Estimated by a model fitted to DFT

Calculations on Ru$_5$Si$_3$(010)/CoGe$_2$(201) with surrogate r2SCAN+rVV10 yield an interface separation energy of 3.3 J m⁻².

Calculations on MgSiAs$_2$(101)/IrAs$_3$(100) with surrogate r2SCAN+rVV10 yield an interface separation energy of 1.26 J m⁻².

With surrogate r2SCAN+rVV10, we obtain for InP(110)/LaInO$_3$(100) an interface separation energy of 1.31 J m⁻².

With surrogate r2SCAN+rVV10, we obtain for Pm-3m Cu3Au(110) on Cmcm ZrSi(111) an interface separation energy of 2.77 J m⁻².